* Zn11In7CuRu7Rh3 (space group P1): ML-r2SCAN meta-GGA longitudinal sound speed 4.85 km/s
* B12H12Ag2O8Zn (space group C2): ML-r²SCAN+rVV10 longitudinal sound speed 4.08 km/s
* SrNiY2 (space group Cmcm): ML-r2SCAN meta-GGA longitudinal sound speed 3.50 km/s
* Sc2PdPt3Si4 (space group P-4m2): ML-r2SCAN meta-GGA longitudinal sound speed 4.91 km/s
* NaBi3O8 (space group Amm2): ML-r2SCAN meta-GGA longitudinal sound speed 4.54 km/s
* CaSiGe2B2Se10 (space group R-3m): ML-r2SCAN meta-GGA longitudinal sound speed 3.36 km/s
* Sc2VSi2Ge2MoAs4 (space group P4/mmm): ML-r2SCAN meta-GGA longitudinal sound speed 6.09 km/s
* CaYCuIn (space group F-43m): ML-r2SCAN meta-GGA longitudinal sound speed 4.08 km/s
* AlSi6 (space group Cmme): ML-r2SCAN meta-GGA longitudinal sound speed 8.41 km/s
* Gd2Ni2AsO6 (space group C2/m): ML-r2SCAN meta-GGA longitudinal sound speed 5.39 km/s
* Ca4Fe8P7 (space group P21/m): ML-r2SCAN meta-GGA longitudinal sound speed 5.72 km/s
* Zr2ZnIn (space group P4/mmm): ML-r2SCAN meta-GGA longitudinal sound speed 4.59 km/s
* TlZnB5O10 (space group P-4): ML-r2SCAN meta-GGA longitudinal sound speed 7.44 km/s
* Mg2IrSn (space group P6_3/mmc): ML-r2SCAN meta-GGA longitudinal sound speed 4.58 km/s
* SrY3Mn2Ru6 (space group Imma): ML-r2SCAN meta-GGA longitudinal sound speed 4.61 km/s
* Y2Ag3Zn (space group Cm): ML-r2SCAN meta-GGA longitudinal sound speed 3.77 km/s